Estimates, from a fitted model

For each compound: ML-estimated Debye temperature Θ_D [K]; ML-estimated rigidity modulus [GPa]; ML-estimated fusion temperature [K]; ML-estimated H_V [GPa]; ML-estimated volume per atom [Å³]
Hf₀.₃Nb₀.₇B₂ (hafnium niobium boride) 780 230 3400 23.2 9.16
BaRuIrO₆ (barium ruthenium iridium oxide) 280 33.4 1400 4.91 14.73
Sn0.3In0.7Te 170 16.5 880 1.33 31.5
intermetallic YbCo₂Pb 210 37.7 1300 3.39 17.23
intermetallic LuOs₃Sn₂ 280 80 2100 7.4 18.24
BaSn₂Ge₂ (barium tin germanide) 220 21.9 960 1.97 27.3
PrScTe (praseodymium scandium telluride) 230 31.4 1800 2.66 27.6
NaLuW₂O₈ 320 41.1 1500 4.77 12.21
intermetallic Lu₂CoAg₈ 210 32.6 1100 2.62 18.09
Al₀.₁Ga₀.₉AgTe₂ (aluminum gallium silver telluride) 180 17.6 1000 1.95 29.6
Li2.37Al0.63 380 11.1 600 0.90 18.17
ZrGeNi 440 87 1900 7.1 15.57
B₂Ru₅Si 440 124 2000 13.4 11.53
EuN5O14 260 10.6 490 1.76 13.18
LiAlHg₄H₁₂ (lithium aluminum mercury hydride) 180 10.2 400 1.57 12.83
YHfAgSe4 190 21.0 1500 2.24 25.4